Estimated by a model fitted to DFT

ScS(100) on top of SrZnF4(001) by surrogate r²SCAN+rVV10 (remark: this method failed a lab check: work of separation) → work of separation 1.2 J/m²
Ni(001) on a TaN-terminated ε-Fe2N-type Ta2N(11−21) substrate by surrogate r²SCAN+rVV10 (remark: this method has passed no lab check, and failed one on pairs that react) → work of separation 4.8 J/m²
P63/mmc Zr(0001) on F-43m NiMnSb(111) by surrogate r²SCAN+rVV10 → work of separation 3.4 J/m²
Cmcm NiB(010) on R-3m LiRhO2(10-14) by surrogate r²SCAN+rVV10 (remark: this method failed a lab check: work of separation) → work of separation 2.7 J/m²
BeSe(110) on top of RuSb2(110) by surrogate r²SCAN+rVV10 → work of separation 0.5 J/m²
RhTe(10-10) on top of MoSe2(0001) by surrogate r²SCAN+rVV10 (remark: this method failed a lab check: work of separation) → work of separation 0.3 J/m²
RuO2(110) on top of LaCuO2(01-12) by surrogate r²SCAN+rVV10 (remark: this method failed a lab check: work of separation) → work of separation 1.9 J/m²
Hf5Al3N(10-10) on top of ThNiSn(110) by surrogate r²SCAN+rVV10 (remark: this method failed a lab check: work of separation) → work of separation 2.9 J/m²
TaO2(100) on top of CrSBr(001) by surrogate r²SCAN+rVV10 (remark: this method failed a lab check: work of separation) → work of separation 0.4 J/m²
Cu3Sn(100) on top of trigonal GeO2(10-10) by surrogate r²SCAN+rVV10 (remark: this method failed a lab check: work of separation) → work of separation 2.2 J/m²
ScB12(100) on top of LiC(011) by surrogate r²SCAN+rVV10 (remark: this method failed a lab check: work of separation) → work of separation 1.7 J/m²
Fm-3m Ni(111) on Im-3m Mo(110) by surrogate r²SCAN+rVV10 → work of separation 5.3 J/m²
RbDyO2(10-11) on top of MgGeP2(110) by surrogate r²SCAN+rVV10 → work of separation 0.8 J/m²
I4/mmm In(001) on Pm-3m Sr3SnO(100) by surrogate r²SCAN+rVV10 → work of separation 1.2 J/m²
fcc Co(100) on top of c-BN(100) by surrogate r²SCAN+rVV10 (remark: this method failed a lab check: work of separation) → work of separation 4 J/m²
Na2Se(110) on top of RbCl(100) by surrogate r²SCAN+rVV10 → work of separation 0.4 J/m²
TaNi2(001) on top of NiSi(111) by surrogate r²SCAN+rVV10 → work of separation 4.1 J/m²
P6222 NbSi2(10-10) on P-3m1 Ta2C(0001) by surrogate r²SCAN+rVV10 → work of separation 4.4 J/m²
P63mc MoN(11-20) on C2/m Sr2Ru3O10(100) by surrogate r²SCAN+rVV10 → work of separation 2.7 J/m²
Sc(0001) on Sn-ended Zr2SnC(0001) (211 MAX structure) by surrogate r²SCAN+rVV10 (remark: this method has passed no lab check, and failed one on pairs that react) → work of separation 3.3 J/m²
KCl(100) on top of BaO(100) by surrogate r²SCAN+rVV10 → work of separation 0.3 J/m²
Ca(001) on a rock salt-type BaO(001) substrate by surrogate r²SCAN+rVV10 (remark: this method failed a lab check: a work of adhesion's change between two substrates) → work of separation 0.9 J/m²
Im-3m Fe(100) on Pm-3m LaZn(100) by surrogate r²SCAN+rVV10 → work of separation 3.1 J/m²
NiAl(110) on top of Ta3Al2C(110) by surrogate r²SCAN+rVV10 → work of separation 3.5 J/m²
K2SiF6(111) on top of Ba3As2O8(0001) by surrogate r²SCAN+rVV10 → work of separation 0.7 J/m²
KMgF3(100) on top of ZnF2(101) by surrogate r²SCAN+rVV10 → work of separation 0.6 J/m²
MgSe(100) on top of SrCN2(01-12) by surrogate r²SCAN+rVV10 → work of separation 0.8 J/m²
Be(10-10) on top of NiSi(001) by surrogate r²SCAN+rVV10 → work of separation 3 J/m²
P63/mmc Mg(0001) on Fddd TiGe2(001) by surrogate r²SCAN+rVV10 → work of separation 1.6 J/m²
AlO2H(100) on top of GeF2(011) by surrogate r²SCAN+rVV10 → work of separation 0.5 J/m²
Ta5B6(010) on top of TiO2(100) [P4_2/mnm] by surrogate r²SCAN+rVV10 (remark: this method failed a lab check: work of separation) → work of separation 1.4 J/m²
I4/mmm Ba2SnO4(001) on F-43m NbRuSb(110) by surrogate r²SCAN+rVV10 → work of separation 1.6 J/m²